Estimates, from a fitted model

Columns: ML-estimated elastic constant c44 [GPa]; ML-estimated CTE [×10⁻⁶ K⁻¹]; ML-estimated shear modulus [GPa]; ML-estimated Debye characteristic temperature [kelvin]; ML-estimated modulus of compression [GPa]
ordered Cs<sub>0.5</sub>Rb<sub>0.5</sub>Cl: 5.6 42.3 8.5 160 17.1
Ag2 O6 Se2 Zn1: 20.8 19.5 19.0 240 47.1
TiO0.1B1.87: 229 7.4 238 1100 244
As2 O7 Si2 (Fd-3m, cubic): 20.7 17.9 21.4 350 25.7
Mg6Si2Sn5: 18.2 19.1 20.5 250 47.0
Cu2 Ir1 Mn1 (Fm-3m, cubic): 104 12.4 68 320 164
SnP2: 36.8 12.4 34.2 310 52
Cd1 O12 Se4 Sr3: 25.5 16.9 23.9 290 47.9
NdGa3: 43.6 16.8 40.8 280 70
Cs3 Sb4: 7.4 29.1 6.5 120 12.1
N2 Nb5 Si1: 137 7.7 132 460 252
Pd<sub>0.9</sub>Pt<sub>0.1</sub>: 80 11.4 53 270 206
As1 Cr1 Cs2 Ho1 O8: 15.9 15.6 19.0 250 39.5
B8 Er1 Ti4 (I4/mmm, tetragonal): 193 7.2 204 910 215
SrKF3: 17.0 23.3 22.8 340 43.7
Co2 Ru1 S4: 57 10.3 51 390 117
Hg3Sb6.4S0.6: 14.6 17.3 15.3 140 41.4
Be1 P2: 70 5.7 66 680 85
GeTi: 75 11.1 77 470 135
F16 Fe3 K7: 16.3 24.0 18.9 330 36.8
MgSb2Pb3O9: 54 10.1 54 330 104
Ba<sub>0.95</sub>Sr<sub>0.05</sub>O: 35.0 16.4 36.0 290 75
Al<sub>0.8</sub>Fe<sub>6.32</sub>W<sub>0.748</sub>Nb<sub>0.132</sub>: 120 10.5 83 410 176
Cu1 Ge6 Pt9: 40.2 11.8 44.0 230 184